Learned estimates of DFT results for materials that may not exist (not calculations).

We ran ML-r²SCAN on orthorhombic Al2HfO5 (Pbam) and found that its formation energy is -3.41 eV per atom. We ran ML-r²SCAN on Au13B3 (P4mm) and found that its formation energy is 0.13 eV per atom.